Machine-learning estimates, not calculations

{"compound": "tetragonal WSi₂(110) on B32 LiGa(111)", "method": "surrogate r2SCAN+rVV10", "W_sep [J/m²]": 1.99}
{"compound": "hexagonal Nb₂GaC(0001) on cubic LaH₂(110)", "method": "surrogate r2SCAN+rVV10", "W_sep [J/m²]": 1.96}